Estimated by a model fitted to DFT

Task: estimate the ML-estimated r2SCAN+rVV10 result for Fm-3m Rh2P(111) on Cmce Ga(100).
Answer: work per unit area to separate the interface into two free surfaces 2.3 J/m2

Q: What does ML-estimated r2SCAN+rVV10 give for P-3m1 SnS2(0001) on Fd-3m Si(111)?
A: The work per unit area to separate the interface into two free surfaces is 1.7 J/m2.

Task: estimate the ML-estimated r2SCAN+rVV10 result for body-centered cubic V(110) on an α-Li3N(11-20) substrate (remark: this method failed a lab check: work of separation).
Answer: work per unit area to separate the interface into two free surfaces 2.9 J/m2

Task: estimate the ML-estimated r2SCAN+rVV10 result for trigonal Ag2F(10-10) on an orthorhombic InGaN2(100) [wurtzite (11-20)] substrate (remark: this method failed a lab check: work of separation).
Answer: work per unit area to separate the interface into two free surfaces 1.8 J/m2

Q: What does ML-estimated r2SCAN+rVV10 give for cubic LaB6(111) on a tetragonal Ba2SnO4(001) substrate (remark: this method failed a lab check: work of separation)?
A: The work per unit area to separate the interface into two free surfaces is 0.8 J/m2.

Task: estimate the ML-estimated r2SCAN+rVV10 result for I4/mmm TiH2(112) on P42/mnm MgF2(100) (remark: this method failed a lab check: work of separation).
Answer: work per unit area to separate the interface into two free surfaces 1 J/m2

Q: What does ML-estimated r2SCAN+rVV10 give for the Al3Sc(111)/TaN-ended ε-TaN-type TaN(11−21) interface (remark: this method has passed no lab check, and failed one on pairs that react)?
A: The reversible work per unit area to separate the interface into two free surfaces is 2.4 J/m2.

Task: estimate the ML-estimated r2SCAN+rVV10 result for the Sr(111)/PbO(001) interface (remark: this method failed a lab check: a work of adhesion's change between two substrates).
Answer: reversible work per unit area to separate the interface into two free surfaces 0.4 J/m2

Q: What does ML-estimated r2SCAN+rVV10 give for Pm-3m Ti3AlC(111) on Pna21 ZnCl2(110) (remark: this method failed a lab check: work of separation)?
A: The work per unit area to separate the interface into two free surfaces is 1.6 J/m2.

Q: What does ML-estimated r2SCAN+rVV10 give for hexagonal C(0001) on a face-centered cubic Pb(111) substrate?
A: The work per unit area to separate the interface into two free surfaces is 0.3 J/m2.

Task: estimate the ML-estimated r2SCAN+rVV10 result for tetragonal FeNi(001) on a trigonal Ag2F(01-11) substrate.
Answer: work per unit area to separate the interface into two free surfaces 2.4 J/m2

Q: What does ML-estimated r2SCAN+rVV10 give for hexagonal WC(11-20) on a B1 ThSe(100) substrate?
A: The work per unit area to separate the interface into two free surfaces is 2.7 J/m2.

Task: estimate the ML-estimated r2SCAN+rVV10 result for Fm-3m Au(111) on I4/mcm Ta2Si(112).
Answer: work per unit area to separate the interface into two free surfaces 3.3 J/m2

Q: What does ML-estimated r2SCAN+rVV10 give for hexagonal HfB2(10-11) on a tetragonal HgCdTe2(100) [zincblende (110)] substrate (remark: this method failed a lab check: work of separation)?
A: The work per unit area to separate the interface into two free surfaces is 1.5 J/m2.

Task: estimate the ML-estimated r2SCAN+rVV10 result for P42/mnm MgH2(110) on C2/c Ta2O5(110).
Answer: work per unit area to separate the interface into two free surfaces 0.8 J/m2

Q: What does ML-estimated r2SCAN+rVV10 give for tetragonal NbP(001) on a cubic CsH(100) substrate (remark: this method failed a lab check: work of separation)?
A: The work per unit area to separate the interface into two free surfaces is 1.1 J/m2.